Estimates, from a fitted model

# ML-estimated longitudinal sound velocity v_L [m/s]; ML-estimated bulk modulus B [GPa]; ML-estimated volume per atom [Å³ per atom]
Mn<sub>1.0174</sub>Zn<sub>0.0536</sub>Cu<sub>0.02</sub>Cd<sub>0.009</sub>Te, 3600 38.4 26.5
Zn<sub>2</sub>SiSe<sub>4</sub>, 4000 48.6 23.4
Ba<sub>0.42</sub>Ni<sub>4</sub>Sn<sub>9</sub>Sb<sub>3</sub> (space group Im-3, #204), 4200 86 22.2
EuPTe, 3500 39.5 27.9